Estimated by a model fitted to DFT

compound  system  method  remark  result
baddeleyite-type HfO2  Al_Hf-N_i pair  estimated HSE06  shallow levels aren't counted  thermodynamic -2/-4 level above the valence band 4 eV
quartz-type GeO2  H_i defect as a nearest neighbour of the Se-on-O substitution  ML-HSE06  shallow levels aren't counted  transition level above valence band (+2/+1) 0.73 eV